Estimated by a model fitted to DFT

{"formula": "I41/a CaWO4(001) on Fm-3m Cs2TeBr6(100)", "xc": "estimated r²SCAN+rVV10", "W_sep [J/m²]": 0.24}
{"formula": "P4/mmm MnPt(110) deposited on Pnma LaCrO3(110)", "xc": "estimated r²SCAN+rVV10", "remark": "this method failed a lab check: work of separation", "W_sep [J/m²]": 1.67}
{"formula": "P63/mmc Ru2B3(10-12) deposited on P63/mmc Hf(10-10)", "xc": "estimated r²SCAN+rVV10", "W_sep [J/m²]": 5.38}
{"formula": "I4/mmm Sr3Ti2O7(001) deposited on Fm-3m AgCl(100)", "xc": "estimated r²SCAN+rVV10", "W_sep [J/m²]": 1.05}
{"formula": "P4/nmm BaZrN2(001) deposited on F-43m AlSb(110)", "xc": "estimated r²SCAN+rVV10", "W_sep [J/m²]": 0.59}
{"formula": "R3m GeTe(11-20) deposited on R-3m NaInS2(10-11)", "xc": "estimated r²SCAN+rVV10", "W_sep [J/m²]": 0.41}
{"formula": "P63/mmc TaS2(0001) deposited on Im-3m Fe(110)", "xc": "estimated r²SCAN+rVV10", "W_sep [J/m²]": 2.12}
{"formula": "R-3m NiCl2(0001) on P42/nmc HfO2(001)", "xc": "estimated r²SCAN+rVV10", "W_sep [J/m²]": 0.26}
{"formula": "O-terminated PtCoO2(01−11)/Mo(110) interface", "xc": "estimated r²SCAN+rVV10", "remark": "this method has passed no lab check, and failed one on pairs that react", "W_sep [J/m²]": 3.81}
{"formula": "P4/mmm SrNb4O6(001) on I-4 Cu2ZnGeTe4(001)", "xc": "estimated r²SCAN+rVV10", "remark": "this method failed a lab check: work of separation", "W_sep [J/m²]": 1.46}
{"formula": "C2/m BiSe2(100) deposited on F-43m ZnTe(100)", "xc": "estimated r²SCAN+rVV10", "W_sep [J/m²]": 0.66}
{"formula": "Pnma SnS(100) deposited on I4/mmm Pr2O2Te(101)", "xc": "estimated r²SCAN+rVV10", "W_sep [J/m²]": 0.58}
{"formula": "P63/mmc Ta4AlC3(0001) on R-3m Ba3Nb2O8(01-15)", "xc": "estimated r²SCAN+rVV10", "remark": "this method failed a lab check: work of separation", "W_sep [J/m²]": 1.62}
{"formula": "V2C(111)/Na(110) interface", "xc": "estimated r²SCAN+rVV10", "remark": "this method has passed no lab check, and failed one on pairs that react", "W_sep [J/m²]": 1.23}
{"formula": "Fm-3m Pb(100) deposited on P3121 GeO2(10-11)", "xc": "estimated r²SCAN+rVV10", "remark": "this method failed a lab check: work of separation", "W_sep [J/m²]": 1.14}
{"formula": "Pm-3m LaAlO3(110) on Pnma Sb2S3(101)", "xc": "estimated r²SCAN+rVV10", "W_sep [J/m²]": 0.74}